Machine-learning estimates, not calculations

rhombohedral bismuth(01-12) on top of cubic rubidium selenide (111)
functional: ML-estimated r2SCAN+rVV10
remark: this method failed a lab check: work of separation
W_sep: 0.25 J/m²

R-3m Y2C(0001) on I4/mcm Zr2Ni(101)
functional: ML-estimated r2SCAN+rVV10
W_sep: 2.31 J/m²

body-centered cubic niobium(110) on top of orthorhombic thallium fluoride (100)
functional: ML-estimated r2SCAN+rVV10
remark: this method failed a lab check: work of separation
W_sep: 0.68 J/m²

cubic TiRu(111) on top of trigonal Ti₆O(0001)
functional: ML-estimated r2SCAN+rVV10
W_sep: 5.05 J/m²

hexagonal manganese arsenide (10-10) on top of cubic lithium bromide (100)
functional: ML-estimated r2SCAN+rVV10
remark: this method failed a lab check: work of separation
W_sep: 0.37 J/m²

hexagonal PtSb(10-10) on top of cubic lead selenide (111)
functional: ML-estimated r2SCAN+rVV10
remark: this method failed a lab check: work of separation
W_sep: 0.47 J/m²

cubic hafnium oxide (111) on top of cubic lead sulfide (100)
functional: ML-estimated r2SCAN+rVV10
W_sep: 0.53 J/m²

Pm-3m YbIn(100) on P6222 NbSi2(10-10)
functional: ML-estimated r2SCAN+rVV10
W_sep: 2.41 J/m²

P63/mmc Zr(0001) on Pnma PdSi(111)
functional: ML-estimated r2SCAN+rVV10
W_sep: 3.92 J/m²

hexagonal magnesium(0001) on top of hexagonal LaGa₂(10-11)
functional: ML-estimated r2SCAN+rVV10
W_sep: 1.47 J/m²

B1 neodymium monotelluride (100) on top of hexagonal thulium(0001)
functional: ML-estimated r2SCAN+rVV10
W_sep: 1.59 J/m²

hexagonal close-packed osmium(0001) on top of cubic lead telluride (100)
functional: ML-estimated r2SCAN+rVV10
remark: this method failed a lab check: work of separation
W_sep: 1.86 J/m²

cubic tantalum carbide (100) on top of hexagonal beryllium oxide (10-10)
functional: ML-estimated r2SCAN+rVV10
remark: this method failed a lab check: work of separation
W_sep: 0.76 J/m²

Pnma ScAlO3(110) on P21/c La2Si2O7(100)
functional: ML-estimated r2SCAN+rVV10
W_sep: 1.65 J/m²

orthorhombic molybdenum diphosphide (010) on top of face-centered cubic aluminum(111)
functional: ML-estimated r2SCAN+rVV10
W_sep: 1.59 J/m²

Pnma YAlO3(100) on F-43m BeSe(110)
functional: ML-estimated r2SCAN+rVV10
W_sep: 1.89 J/m²

P63mc GaN(10-10) on Pnnm RuAs2(010)
functional: ML-estimated r2SCAN+rVV10
W_sep: 1.79 J/m²

L12 trinickel silicide (111) on top of cubic lithium selenide (111)
functional: ML-estimated r2SCAN+rVV10
remark: this method failed a lab check: work of separation
W_sep: 0.76 J/m²

orthorhombic CaAg(111) on top of hexagonal beryllium oxide (11-20)
functional: ML-estimated r2SCAN+rVV10
remark: this method failed a lab check: work of separation
W_sep: 0.55 J/m²

rhombohedral strontium uranate (01-12) on top of tetragonal SmSF(001)
functional: ML-estimated r2SCAN+rVV10
W_sep: 0.56 J/m²

orthorhombic V₂B₃(010) on top of tetragonal platinum(II) sulfide (110)
functional: ML-estimated r2SCAN+rVV10
remark: this method failed a lab check: work of separation
W_sep: 3.65 J/m²

Cmcm YGe(010) on Fm-3m TiN(100)
functional: ML-estimated r2SCAN+rVV10
W_sep: 1.39 J/m²

orthorhombic molybdenum digermanide (001) on top of trigonal silver subfluoride (01-11)
functional: ML-estimated r2SCAN+rVV10
W_sep: 2.29 J/m²

hexagonal cobalt(0001) on top of Mn5Si3-type pentatitanium trisilicide (0001)
functional: ML-estimated r2SCAN+rVV10
W_sep: 4.35 J/m²

Pmmn Cu3Ge(100) on P63/mmc Ti(10-10)
functional: ML-estimated r2SCAN+rVV10
W_sep: 3.61 J/m²

tetragonal Y₂BiO₂(103) on top of trigonal tellurium(10-10)
functional: ML-estimated r2SCAN+rVV10
remark: this method failed a lab check: work of separation
W_sep: 0.69 J/m²

cubic Mo₃Ga(110) on top of trigonal magnesium bromide (0001)
functional: ML-estimated r2SCAN+rVV10
remark: this method failed a lab check: work of separation
W_sep: 0.51 J/m²

Im-3m Cr(100) on F-43m CdTe(100)
functional: ML-estimated r2SCAN+rVV10
remark: this method failed a lab check: work of separation
W_sep: 1.36 J/m²

tetragonal strontium orthotitanate (001) on top of cubic gallium arsenide (100)
functional: ML-estimated r2SCAN+rVV10
W_sep: 1.18 J/m²

orthorhombic copper germanium telluride (010) on top of monoclinic zirconium trisulfide (001)
functional: ML-estimated r2SCAN+rVV10
remark: this method failed a lab check: work of separation
W_sep: 0.23 J/m²

cubic HoTl(111) on top of cubic Cu₃Au(100)
functional: ML-estimated r2SCAN+rVV10
W_sep: 2.69 J/m²

Fm-3m Ca(100) on P63/mmc Zn(0001)
functional: ML-estimated r2SCAN+rVV10
W_sep: 1.51 J/m²